compound  method  remark  electron barrier [eV]
Fm-3m Co2FeAl(100) on Pa-3 RuS2(100)  ML-r²SCAN+rVV10 with HSE06 band edges  this method failed a lab check  0.15
P63/mmc NiSb(0001) on 4H SiC(11-20)  ML-r²SCAN+rVV10 with HSE06 band edges  this method failed a lab check  1.76
SrGa$_4$ (112)/trigonal GeO$_2$ (10-10) interface  ML-r²SCAN+rVV10 with HSE06 band edges  this method failed a lab check  1.20
Mo$_3$Ga (110)/SrN$_2$O$_6$ (110) interface  ML-r²SCAN+rVV10 with HSE06 band edges  this method failed a lab check  0.93